Estimated by a model fitted to DFT

When Pm-3m YbHg(110) with a P-6m2 ZrTe(10-10) overlayer is calculated with ML-r2SCAN+rVV10, the work of separation is 1.34 J/m².
We ran ML-r2SCAN+rVV10 on Fd-3m C(110) with an Im-3m Li(100) overlayer (remark: this method failed a lab check: work of separation) and found that its work of separation is 2.93 J/m².
We ran ML-r2SCAN+rVV10 on P4/nmm BaHCl(101) on P4mm BaTiO3(210) and found that its work of separation is 1.03 J/m².
When Fm-3m NdTe(100) with a P63/mmc Ti3AlC2(0001) overlayer is calculated with ML-r2SCAN+rVV10, the work of separation is 2.1 J/m².
When Fm-3m Ir(111) on P63/mmc WSe2(0001) is calculated with ML-r2SCAN+rVV10 (remark: this method failed a lab check: work of separation), the work of separation is 1.02 J/m².
When P-3m1 Pr2O3(0001) with a Fm-3m ScAs(100) overlayer is calculated with ML-r2SCAN+rVV10 (remark: this method failed a lab check: work of separation), the work of separation is 1.14 J/m².
We ran ML-r2SCAN+rVV10 on Fm-3m DyH2(111) on R-3 MgPSe3(0001) (remark: this method failed a lab check: work of separation) and found that its work of separation is 1.15 J/m².
We ran ML-r2SCAN+rVV10 on Fd-3m HfMo2(100) on Fd-3m C(100) (remark: this method failed a lab check: work of separation) and found that its work of separation is 6.57 J/m².
We ran ML-r2SCAN+rVV10 on I4/mmm In(101) with a P63/mmc Ti(10-10) overlayer and found that its work of separation is 2.87 J/m².
We ran ML-r2SCAN+rVV10 on Fd-3m ZnFe2O4(100) with a P-6m2 WN(10-10) overlayer (remark: this method failed a lab check: work of separation) and found that its work of separation is 2 J/m².
When P21/c Ba3As14(010) on Fm-3m CaO(100) is calculated with ML-r2SCAN+rVV10, the work of separation is 0.29 J/m².
We ran ML-r2SCAN+rVV10 on P4/nmm Bi2OS2(001) with a P4/mbm Ta3B2(111) overlayer (remark: this method failed a lab check: work of separation) and found that its work of separation is 2.66 J/m².
We ran ML-r2SCAN+rVV10 on I4/mcm Pt3Ge(112) with a Fm-3m Ag(110) overlayer and found that its work of separation is 2.55 J/m².
When P-3m1 TiTe2(0001) with an I4/mmm MoSi2(001) overlayer is calculated with ML-r2SCAN+rVV10, the work of separation is 0.85 J/m².
When P-6m2 LiPd(10-10) on I41/amd HfSiO4(100) is calculated with ML-r2SCAN+rVV10 (remark: this method failed a lab check: work of separation), the work of separation is 1.13 J/m².
When P63/mmc Ru(10-10) on Pnnm CuSe2(101) is calculated with ML-r2SCAN+rVV10, the work of separation is 3.25 J/m².